Estimated by a model fitted to DFT

Task: estimate the ML-r2SCAN+rVV10 result for the cubic NiAl(110)/cubic SrPd2(100) interface.
Answer: work of separation W_sep 2.61 J m⁻²

Q: What does ML-r2SCAN+rVV10 give for the tetragonal Cu2S(101)/orthorhombic PdS2(001) interface?
A: The work of separation W_sep is 0.52 J m⁻².

Task: estimate the ML-r2SCAN+rVV10 result for the cubic CoSi(111)/cubic Ti3InN(111) interface.
Answer: work of separation W_sep 4.52 J m⁻²

Task: estimate the ML-r2SCAN+rVV10 result for Fm-3m NaCl(110) on R-3m KLaO2(10-14).
Answer: work of separation W_sep 0.42 J m⁻²

Q: What does ML-r2SCAN+rVV10 give for P63/mmc C(0001) on P-6m2 NbN(10-10)?
A: The work of separation W_sep is 0.47 J m⁻².

Q: What does ML-r2SCAN+rVV10 give for the rhombohedral Sr3V2O8(0001)/rhombohedral La4Ti3O12(01-12) interface?
A: The work of separation W_sep is 1.73 J m⁻².

Task: estimate the ML-r2SCAN+rVV10 result for the cubic BeSe(100)/orthorhombic Y3TaO7(010) interface.
Answer: work of separation W_sep 1.51 J m⁻²

Q: What does ML-r2SCAN+rVV10 give for the cubic Cu3Au(100)/tetragonal HfH2(112) interface?
A: The work of separation W_sep is 2.63 J m⁻².

Task: estimate the ML-r2SCAN+rVV10 result for the tetragonal TiAlN2(001) [rock salt (100)]/cubic MgSe2(100) interface (remark: this method failed a lab check: work of separation).
Answer: work of separation W_sep 1.45 J m⁻²

Task: estimate the ML-r2SCAN+rVV10 result for the tetragonal CoPt(101)/cubic K(110) interface.
Answer: work of separation W_sep 1.39 J m⁻²

Task: estimate the ML-r2SCAN+rVV10 result for Pm-3m AuZn(110) on P-62m CaP(10-10) (remark: this method failed a lab check: work of separation).
Answer: work of separation W_sep 1.83 J m⁻²

Q: What does ML-r2SCAN+rVV10 give for the hexagonal Ti3Se4(10-10)/tetragonal In(110) interface?
A: The work of separation W_sep is 1.12 J m⁻².

Q: What does ML-r2SCAN+rVV10 give for the trigonal Ti3O(10-10)/orthorhombic BeSiN2(010) interface (remark: this method failed a lab check: work of separation)?
A: The work of separation W_sep is 3.8 J m⁻².

Task: estimate the ML-r2SCAN+rVV10 result for the trigonal Pd3P2S8(0001)/orthorhombic CaSO4(100) interface.
Answer: work of separation W_sep 0.15 J m⁻²

Task: estimate the ML-r2SCAN+rVV10 result for the orthorhombic Ni2Si(001)/cubic HfC(100) interface.
Answer: work of separation W_sep 2.75 J m⁻²

Task: estimate the ML-r2SCAN+rVV10 result for the hexagonal Ti2AlN(10-10)/tetragonal SnO2(101) interface (remark: this method failed a lab check: work of separation).
Answer: work of separation W_sep 2.85 J m⁻²